C14H16O5 (P-1)
functional: ML-r2SCAN+rVV10
mean electron mass: 8.1 m_e

Re(0001) on Nb2C(01−12) (anti-CdI2 structure)
functional: ML-r2SCAN+rVV10
remark: this method failed a lab check
work of separation: 4.11 J/m²

In3AsP2 (Cc)
functional: ML-r2SCANh
estimated band gap: 1.18 eV

Ga3ScO6 (P-1)
functional: ML-GW (G₀W₀@r2SCAN)
estimated band gap: 5.40 eV